crystal  symmetry  functional  work function Φ [eV]
Sr39V3ZnIr14 (10-14)  R-3m, rhombohedral  ML-DFT (r2SCAN)  2.50
MnPt7 (110)  Fm-3m, cubic  ML-DFT (r2SCAN)  5.12